GeHf₄N₄OTi₄ (Amm2) by ML-r²SCAN → net moment 0.00 μB/atom
AuTaV (P6̄m2) by ML-r²SCAN → net moment 0.00 μB/atom
Co₂CuU (P2₁/m) by ML-r²SCAN → net moment 0.06 μB/atom
O₆Rh₃Y (C2) by ML-r²SCAN → net moment 0.00 μB/atom
C₉GeSi₈ (P3m1) by ML-r2SCAN+rVV10 → net moment 0.00 μB/atom
F₆KPuRb₂ (C2/m) by ML-r²SCAN → net moment 0.49 μB/atom
Ca₃CuSr₈ (R3̄m) by ML-r²SCAN → net moment 0.01 μB/atom
MnRu₂Se₅ (P2₁) by ML-HSE06+D3 → net moment 0.00 μB/atom
As₃K₂Na₂P₃Zn₃ (P6₃mc) by ML-r²SCAN → net moment 0.00 μB/atom
BiCu₂KMn₂Se₂ (P4mm) by ML-r²SCAN → net moment 0.00 μB/atom
Co₅Ru₈ (I4̄3m) by ML-r²SCAN → net moment 0.02 μB/atom
MgO₃Ti (P6₃/mmc) by ML-r²SCAN → net moment 0.00 μB/atom